Approximate values from a learned model for known or invented materials (not first-principles results).

## AgSbBrF$_3$ (space group P-1)
ML-DFT-r2SCAN results
refractive index anisotropy (Δn): 0.196

## TlDyZnTe$_3$ (space group Cmcm)
ML-r²SCAN and r²SCAN+rVV10 results
refractive index anisotropy (Δn): 0.172

## Na3Sr3AlP4 (space group P63mc)
ML-DFT-HSE06 results
refractive index anisotropy (Δn): 0.043

## Zn$_2$TaMoO$_6$ (space group C2/m)
ML-r²SCAN+U and HSE06 results
refractive index anisotropy (Δn): 0.077

## NbPOCl$_8$ (space group Pnma)
ML-DFT-r2SCAN results
refractive index anisotropy (Δn): 0.049

## CaGa$_4$O$_7$ (space group C2/c)
ML-DFT-HSE06 results
refractive index anisotropy (Δn): 0.041

## Na3HTe (space group P63/mmc)
ML-DFT-r2SCAN results
refractive index anisotropy (Δn): 0.035

## Ca$_2$MgSi$_3$O$_9$ (space group Pnnm)
ML-DFT-r2SCAN results
refractive index anisotropy (Δn): 0.016